the Rb2TeCl6 (110) (Fm-3m)/GeF2 (100) (P212121) interface was studied in ML-r2SCAN+rVV10 with HSE06 band edges, where its valence band offset ΔE_v (positive if lower in the substrate) equals 0.1 eV.